Estimated by a model fitted to DFT

* Pd$_3$Sn(111) [Pm$\bar{3}$m]/Ba$_2$Nb$_5$O$_9$(001) [P4/mmm]: ML-predicted r²SCAN+rVV10 work of separation 1.44 J m⁻²
* HfRu(100) [Pm$\bar{3}$m]/SiC$_2$N$_4$(100) [Pn$\bar{3}$m]: ML-predicted r²SCAN+rVV10 (remark: this method failed a lab check: work of separation) work of separation 2.59 J m⁻²
* Ta$_2$GaC(0001) [P6$_3$/mmc]/RbYS$_2$(10$\bar{1}$1) [R$\bar{3}$m]: ML-predicted r²SCAN+rVV10 (remark: this method failed a lab check: work of separation) work of separation 1.29 J m⁻²
* Fm-3m Cu(111) on F-43m ThNiSn(110): ML-predicted r²SCAN+rVV10 (remark: this method failed a lab check: work of separation) work of separation 2.54 J m⁻²
* Ni$_3$Se$_2$(10$\bar{1}$1) [R32]/Ba$_5$Ta$_4$O$_{15}$(0001) [P$\bar{3}$m1]: ML-predicted r²SCAN+rVV10 (remark: this method failed a lab check: work of separation) work of separation 0.37 J m⁻²
* CuTe(001) [Pmmn]/Pd$_2$B(110) [Pnnm]: ML-predicted r²SCAN+rVV10 work of separation 1.03 J m⁻²
* Pnma CaZrO3(100) on Pnma Sr2Sn(001): ML-predicted r²SCAN+rVV10 work of separation 1.15 J m⁻²
* MoP(0001) [P$\bar{6}$m2]/Na$_2$Se(110) [Fm$\bar{3}$m]: ML-predicted r²SCAN+rVV10 (remark: this method failed a lab check: work of separation) work of separation 1.31 J m⁻²
* VN(100) [Fm$\bar{3}$m]/ScAl$_3$(100) [Pm$\bar{3}$m]: ML-predicted r²SCAN+rVV10 work of separation 2.48 J m⁻²
* K(110) on a B-terminated TaB$_2$(0001) substrate: ML-predicted r²SCAN+rVV10 (remark: this method has passed no lab check, and failed one on pairs that react) work of separation 1.44 J m⁻²
* I4/mmm TiAl3(001) on P41212 MgAs4(100): ML-predicted r²SCAN+rVV10 (remark: this method failed a lab check: work of separation) work of separation 2.23 J m⁻²
* Ir$_2$Si(100) [Pnma]/Ta$_2$Ni(101) [I4/mcm]: ML-predicted r²SCAN+rVV10 work of separation 5.97 J m⁻²
* Sb(0001) on a baddeleyite-type HfO$_2$(001) substrate: ML-predicted r²SCAN+rVV10 (remark: this method failed a lab check: a work of adhesion's change between two substrates) work of separation 0.45 J m⁻²
* Au(100) [Fm$\bar{3}$m]/ZrOS(100) [P2$_1$3]: ML-predicted r²SCAN+rVV10 (remark: this method failed a lab check: work of separation) work of separation 1.45 J m⁻²
* Fm-3m LaH2(111) on Cc Cu2GeSe3(010): ML-predicted r²SCAN+rVV10 (remark: this method failed a lab check: work of separation) work of separation 1.85 J m⁻²
* Ni$_3$Se$_2$(10$\bar{1}$1) [R32]/PdSb$_2$(100) [Pa$\bar{3}$]: ML-predicted r²SCAN+rVV10 work of separation 0.87 J m⁻²
* La(111) on a CaMoO$_4$(001) substrate: ML-predicted r²SCAN+rVV10 (remark: this method failed a lab check: a work of adhesion's change between two substrates) work of separation 1.86 J m⁻²
* Sn(100) [I4$_1$/amd]/TiH$_2$(112) [I4/mmm]: ML-predicted r²SCAN+rVV10 work of separation 1.44 J m⁻²
* HfW$_2$(111) [Fd$\bar{3}$m]/ZrSe$_3$(001) [P2$_1$/m]: ML-predicted r²SCAN+rVV10 (remark: this method failed a lab check: work of separation) work of separation 3.34 J m⁻²
* LiPd(0001) [P$\bar{6}$m2]/CdCl$_2$(0001) [R$\bar{3}$m]: ML-predicted r²SCAN+rVV10 (remark: this method failed a lab check: work of separation) work of separation 1.32 J m⁻²
* TaP(103) [I4$_1$md]/In$_2$O$_3$(110) [Ia$\bar{3}$]: ML-predicted r²SCAN+rVV10 (remark: this method failed a lab check: work of separation) work of separation 1.63 J m⁻²
* P-3c1 Mg4Ta2O9(0001) on C2/m In2Ge2O7(010): ML-predicted r²SCAN+rVV10 work of separation 2.09 J m⁻²
* Li(110) on a NbN(110) substrate: ML-predicted r²SCAN+rVV10 (remark: this method has passed no lab check, and failed one on pairs that react) work of separation 2.51 J m⁻²
* Im-3m Cr(110) on Pm-3m CsAu(100): ML-predicted r²SCAN+rVV10 (remark: this method failed a lab check: work of separation) work of separation 1.47 J m⁻²
* GaSb(100) [F$\bar{4}$3m]/NaI(100) [Fm$\bar{3}$m]: ML-predicted r²SCAN+rVV10 work of separation 0.35 J m⁻²
* Ni$_3$P(110) [I$\bar{4}$]/RbN$_3$(001) [I4/mcm]: ML-predicted r²SCAN+rVV10 (remark: this method failed a lab check: work of separation) work of separation 0.54 J m⁻²
* P21/c Pd7Se2(10-1) on I4/mmm Ba2HfS4(001): ML-predicted r²SCAN+rVV10 (remark: this method failed a lab check: work of separation) work of separation 1.1 J m⁻²
* NiSi$_2$(111) [Fm$\bar{3}$m]/Se(10$\bar{1}$0) [P3$_1$21]: ML-predicted r²SCAN+rVV10 (remark: this method failed a lab check: work of separation) work of separation 1.11 J m⁻²
* WN(10$\bar{1}$0) [P$\bar{6}$m2]/Cu$_2$SnTe$_3$(010) [Imm2]: ML-predicted r²SCAN+rVV10 work of separation 0.69 J m⁻²
* NiAl(110) [Pm$\bar{3}$m]/PdTe(10$\bar{1}$1) [P6$_3$/mmc]: ML-predicted r²SCAN+rVV10 work of separation 1.99 J m⁻²
* Y$_3$Ge$_5$(011) [Fdd2]/RbH(110) [Fm$\bar{3}$m]: ML-predicted r²SCAN+rVV10 (remark: this method failed a lab check: work of separation) work of separation 0.89 J m⁻²
* VRh$_3$(100) [Pm$\bar{3}$m]/Co$_2$MnSi(110) [Fm$\bar{3}$m]: ML-predicted r²SCAN+rVV10 work of separation 4.96 J m⁻²